Estimates for ideal, clean interfaces

Q: What does ML-estimated r2SCAN+rVV10 give for TaN(10-10) [P-6m2] grown on α-Ga(111)?
A: The separation work is 1.49 J m⁻².

Task: estimate the ML-estimated r2SCAN+rVV10 result for orthorhombic Zr<sub>2</sub>Se(110) grown on tetragonal Ta<sub>3</sub>B<sub>2</sub>(111).
Answer: separation work 3.84 J m⁻²

Q: What does ML-estimated r2SCAN+rVV10 give for trigonal SnSe<sub>2</sub>(0001) grown on rhombohedral ZnSnO<sub>3</sub>(11-20)?
A: The separation work is 0.27 J m⁻².

Q: What does ML-estimated r2SCAN+rVV10 give for face-centered cubic Au(111) grown on cubic ScPtSb(110) (remark: this method failed a lab check: work of separation)?
A: The separation work is 2.11 J m⁻².

Task: estimate the ML-estimated r2SCAN+rVV10 result for Pm-3m LiTl(110) on P42/n Nb3Si(110).
Answer: separation work 2.29 J m⁻²

Task: estimate the ML-estimated r2SCAN+rVV10 result for triclinic Ca<sub>2</sub>V<sub>2</sub>O<sub>7</sub>(100) grown on cubic BaTe(100).
Answer: separation work 0.99 J m⁻²

Q: What does ML-estimated r2SCAN+rVV10 give for cubic LaNi<sub>2</sub>(111) grown on cubic ZnTe(111)A (remark: this method failed a lab check: work of separation)?
A: The separation work is 1.67 J m⁻².

Task: estimate the ML-estimated r2SCAN+rVV10 result for monoclinic Ga<sub>4</sub>GeO<sub>8</sub>(001) grown on hexagonal ZnO(0001)B.
Answer: separation work 1.71 J m⁻²

Task: estimate the ML-estimated r2SCAN+rVV10 result for cubic LaMg(110) grown on cubic LaRh<sub>2</sub>(110).
Answer: separation work 2.93 J m⁻²

Q: What does ML-estimated r2SCAN+rVV10 give for face-centered cubic Ag(100) grown on tetragonal CuAl<sub>2</sub>(101)?
A: The separation work is 2.21 J m⁻².

Task: estimate the ML-estimated r2SCAN+rVV10 result for P63/mmc K3Sb(0001) on Fm-3m K2Te(111).
Answer: separation work 0.42 J m⁻²

Q: What does ML-estimated r2SCAN+rVV10 give for tetragonal NbTe<sub>4</sub>(100) grown on antiperovskite Ti<sub>3</sub>AlC(100)?
A: The separation work is 1.97 J m⁻².

Task: estimate the ML-estimated r2SCAN+rVV10 result for orthorhombic perovskite YScO<sub>3</sub>(001) grown on cubic TbNiSb(110).
Answer: separation work 1.55 J m⁻²

Task: estimate the ML-estimated r2SCAN+rVV10 result for cubic LaPd<sub>3</sub>(110) grown on orthorhombic In<sub>4</sub>Se<sub>3</sub>(010) (remark: this method failed a lab check: work of separation).
Answer: separation work 1.41 J m⁻²

Task: estimate the ML-estimated r2SCAN+rVV10 result for rutile-type RuO<sub>2</sub>(100) grown on rhombohedral KYS<sub>2</sub>(10-14) (remark: this method failed a lab check: work of separation).
Answer: separation work 1.18 J m⁻²

Task: estimate the ML-estimated r2SCAN+rVV10 result for I41/amd TiO2(101) on Pnma Ca2SiO4(010).
Answer: separation work 1.27 J m⁻²

Q: What does ML-estimated r2SCAN+rVV10 give for P6/mmm TaB2(10-12) on P-3m1 CaO2H2(0001) (remark: this method failed a lab check: work of separation)?
A: The separation work is 1.04 J m⁻².

Task: estimate the ML-estimated r2SCAN+rVV10 result for cubic LaPd<sub>3</sub>(100) grown on AlB2-type ThNi<sub>2</sub>(10-11).
Answer: separation work 3.44 J m⁻²

Q: What does ML-estimated r2SCAN+rVV10 give for body-centered cubic V(110) grown on cubic antiperovskite K<sub>3</sub>OI(110) (remark: this method failed a lab check: work of separation)?
A: The separation work is 0.37 J m⁻².

Task: estimate the ML-estimated r2SCAN+rVV10 result for I-43m Pd16S7(110) on Pm-3m RbCaF3(110) (remark: this method failed a lab check: work of separation).
Answer: separation work 0.78 J m⁻²

Q: What does ML-estimated r2SCAN+rVV10 give for orthorhombic Cu<sub>2</sub>GeTe<sub>3</sub>(010) grown on tetragonal HfSiS(001)?
A: The separation work is 0.31 J m⁻².

Q: What does ML-estimated r2SCAN+rVV10 give for the Ti-terminated 312 MAX-structured Ti<sub>3</sub>SiC<sub>2</sub>(0001)–Sr(111) interface (remark: this method has passed no lab check, and failed one on pairs that react)?
A: The ideal work of separation (W<sub>sep</sub>) is 1.79 J m⁻².

Task: estimate the ML-estimated r2SCAN+rVV10 result for antifluorite Na<sub>2</sub>Te(110) grown on tetragonal AlInAs<sub>2</sub>(100) [zincblende (110)].
Answer: separation work 0.54 J m⁻²

Task: estimate the ML-estimated r2SCAN+rVV10 result for B2 ThTe(110) grown on tetragonal ZnGeP<sub>2</sub>(110) (remark: this method failed a lab check: work of separation).
Answer: separation work 1.93 J m⁻²

Task: estimate the ML-estimated r2SCAN+rVV10 result for trigonal Er<sub>2</sub>O<sub>2</sub>Se(0001) grown on trigonal BaMg<sub>2</sub>As<sub>2</sub>(0001).
Answer: separation work 1.01 J m⁻²

Q: What does ML-estimated r2SCAN+rVV10 give for tetragonal Co<sub>2</sub>B(101) grown on cubic LaPt<sub>2</sub>(100)?
A: The separation work is 3.18 J m⁻².

Q: What does ML-estimated r2SCAN+rVV10 give for monoclinic Ni<sub>3</sub>Sn<sub>4</sub>(20-1) grown on tetragonal Ba<sub>2</sub>ZnN<sub>2</sub>(101) (remark: this method failed a lab check: work of separation)?
A: The separation work is 1.48 J m⁻².

Q: What does ML-estimated r2SCAN+rVV10 give for cubic BP(110) grown on orthorhombic Sr<sub>2</sub>PdO<sub>3</sub>(001)?
A: The separation work is 0.58 J m⁻².

Q: What does ML-estimated r2SCAN+rVV10 give for α-Al(100) grown on cubic LaTe(100)?
A: The separation work is 1.23 J m⁻².

Q: What does ML-estimated r2SCAN+rVV10 give for cubic CoSi(110) grown on cubic Rb<sub>2</sub>Te(110) (remark: this method failed a lab check: work of separation)?
A: The separation work is 0.72 J m⁻².

Task: estimate the ML-estimated r2SCAN+rVV10 result for hexagonal Tm(0001) grown on face-centered cubic Pt(110).
Answer: separation work 5.75 J m⁻²

Task: estimate the ML-estimated r2SCAN+rVV10 result for rutile-type IrO<sub>2</sub>(110) grown on tetragonal Cu<sub>2</sub>CdSiTe<sub>4</sub>(001) (remark: this method failed a lab check: work of separation).
Answer: separation work 0.99 J m⁻²